# Values estimated by a neural network for known or invented materials (not calculations)

Compound; Space group; Theory; Rigidity modulus [GPa]
NbTa4Li5; P4/mmm; ML-r2SCAN; 31.5
Tl3Te8Pt6RhPb3; Pmmm; ML-r²SCAN+rVV10; 25.3
Ba2SiSb4; I-42d; ML-r2SCAN; 14.9
Ni3TiO5; P6_3/mcm; ML-r²SCAN+U; 78
La2HfVN5; Cmc2_1; ML-r2SCAN; 68
NaLiMg2N2; Pbam; ML-r2SCAN; 61
FeGeF7; Imma; ML-r²SCAN+U; 27.2
ZnSbCl7; P-1; ML-r²SCAN+U; 5.0
Au4Cd2Al3; R3m; ML-r2SCAN; 27.8
HfBeGe; P6_3/mmc; ML-r2SCAN; 114
C12H26As2; P-1; ML-r²SCAN+rVV10; 4.74
Ba3CaIn4Ga12Co3; P4/mmm; ML-r2SCAN; 34.0
Ag2CuAlO4; P2/m; ML-r2SCAN; 54
Zn2AlCN; P3m1; ML-r2SCAN; 87
MnGaF5; Immm; ML-r²SCAN+U; 37.3
Yb3SnO; Pm-3m; ML-r²SCAN+rVV10; 55